formula & symmetry & functional & effective mass of electrons [m_e] \\
\hline
NaBi4Mg2O4I9 & Cc & ML-r2SCAN & 0.75 \\
LiBaB3S6 & Cc & ML-r2SCAN & 2.67 \\